compound & symmetry & case & theory & remark & result \\
\hline
MnTiTaTe$_3$Se$_3$ & P4/nmm & - & ML-r2SCAN & - & rigidity modulus 14.6 GPa \\
a-GeSbTeSe (atomic ratio Ge:Sb:Te:Se = 18:4:64:14) & - & - & ML-r2SCAN+D3 & a learned potential made the glass & formation energy per atom 0.03 eV per atom \\
Rh$_3$S$_8$ (rhodium sulfide) & R-3 & (10-11) surface plane & ML-RPBE & - & ΔE_HCOO* (RPBE) -0.51 eV \\
Bi$_2$MnSnS$_6$ (bismuth manganese tin sulfide) & R3 & - & ML-r2SCAN+rVV10 & - & electron effective mass m* 0.74 m_0 \\
elemental rhodium & P6$_3$/mmc & Ba at infinite dilution & ML-r2SCAN & - & solution energy relative to the elemental solute 3.95 eV \\
Pt$_3$Te$_4$ on a CdZnTe$_2$(001) substrate & - & - & ML-r2SCAN with HSE06 band edges & this method failed a lab check & n-type Schottky barrier 1.14 eV \\
TaTe$_4$Cl bilayer & - & - & ML-r2SCAN+rVV10 & this method failed a lab check & ideal work of separation 0.308 J/m^2 \\
Sc2O2S & P-3m1 & (10-10) surface, from the bulk band edges & ML-r2SCAN & - & ionisation energy 6.39 eV \\